Calculated results with some random noise added

{"compound": "4H-SiC", "space_group": "P63mc", "system": "As in place of one Si atom next to a Sc atom occupying a Si site", "method": "approximate HSE06", "thermodynamic charge transition level (+1/0) from the valence band [eV]": 0.49}
{"compound": "silicon", "system": "In-on-Si substitution directly beside one Al atom in place of a host Si atom", "method": "approximate HSE06", "location of ε(0/-1) above the valence band edge [eV]": 0.79}
{"compound": "β-Ga2O3", "space_group": "C2/m", "system": "Li at an interstitial site directly beside substitutional N on the O site", "method": "approximate HSE06", "ε(+1/0) referenced to the valence band edge [eV]": 2.21}
{"compound": "monoclinic HfO2", "space_group": "P21/c", "system": "Ti_Hf substitution beside Si replacing a Hf atom", "method": "approximate HSE06", "ε(-1/-2) − E_V [eV]": 5.04}
{"compound": "zinc-blende BN", "system": "missing N atom beside the B vacancy", "method": "approximate HSE06", "transition level above valence band (+1/0) [eV]": 2.01}
{"compound": "diamond", "system": "Si on the C sublattice as a nearest neighbour of one Mg atom in place of a host C atom", "method": "approximate HSE06", "location of ε(+1/0) above the valence band edge [eV]": 0.27}
{"compound": "monoclinic ZrO2", "system": "scandium substituting for zirconium beside nitrogen on the oxygen site", "method": "approximate HSE06", "remark": "the host may rearrange around N_O–Sc_Zr(+3)", "transition level for +3/+2 relative to the VBM [eV]": 1.66}
{"compound": "wurtzite GaN", "system": "Ge_Ga-S_N pair", "method": "approximate HSE06", "remark": "at or just beyond a band edge in HSE06", "location of ε(+2/0) above the valence band edge [eV]": 3.23}
{"compound": "zinc-blende GaP", "space_group": "F-43m", "system": "1NN complex of one Cd atom in place of a host Ga atom with H at an interstitial site", "method": "approximate HSE06", "transition level for 0/-2 relative to the VBM [eV]": 1.71}
{"compound": "cubic Y2O3", "space_group": "Ia-3", "system": "complex of a single O vacancy and F on the O sublattice at nearest-neighbour separation", "method": "approximate HSE06", "remark": "F_O–v_O(-1) has rearranged away from the named sites", "-1/-2 level, VBM-referenced [eV]": 5.02}